Estimated by a model fitted to DFT

With ML-HSE06 hybrid DFT, we obtain for a Li–Ti defect pair (LiGa–TiGa) in α-gallium nitride (remark: shallow levels aren't counted) a (0/-) CTL above the VBM of 0.71 eV. Calculations on a Be–C defect pair ($\mathrm{Be_{In}}$–$\mathrm{C_{i}}$) in zinc-blende indium phosphide (space group F-43m, #216) with surrogate HSE06 hybrid DFT yield a binding energy ($\mathrm{Be_{In}}^{-}$ + $\mathrm{C_{i}}^{+}$ -> ($\mathrm{Be_{In}}$-$\mathrm{C_{i}}$)$^{0}$, positive if bound) of 1.34 eV. With ML-estimated HSE06 hybrid DFT, we obtain for a Nb–Ti defect pair (NbHf–TiHf) in ferroelectric orthorhombic hafnium oxide a binding energy ($\mathrm{Nb_{Hf}}^{+}$ + $\mathrm{Ti_{Hf}}^{2+}$ -> ($\mathrm{Nb_{Hf}}$-$\mathrm{Ti_{Hf}}$)$^{3+}$, positive if bound) of -0.06 eV. Calculations on a N–K defect pair ($\mathrm{N_{O}}$–$\mathrm{K_{i}}$) in hexagonal lanthanum oxide (space group P-3m1, #164) with estimated HSE06 hybrid DFT yield a binding energy (neutral defects, positive if bound) of 3.16 eV. Calculations on a Cl–Mg defect pair (ClO–MgZn) in wurtzite zinc oxide (space group P6$_{3}$mc, #186) with surrogate HSE06 hybrid DFT yield a binding energy (neutral defects, positive if bound) of -0.11 eV. With estimated HSE06 hybrid DFT, we obtain for a Cl–Na defect pair (ClO–NaY) in cubic yttrium oxide a binding energy (n-type limit, E$_{F}$ = E$_{c}$, positive if bound) of 0.48 eV. Calculations on a La–Mg defect pair (LaGe–MgGe) in argutite (germanium dioxide) with surrogate HSE06 hybrid DFT yield a binding energy ($\mathrm{La_{Ge}}^{-}$ + $\mathrm{Mg_{Ge}}^{2-}$ -> ($\mathrm{La_{Ge}}$-$\mathrm{Mg_{Ge}}$)$^{3-}$, positive if bound) of -0.68 eV. Calculations on vacancy-mediated B diffusion on the Ti sublattice in rock-salt titanium nitride (space group Fm-3m, #225) with estimated r2SCAN meta-GGA yield a migration barrier of 3.36 eV.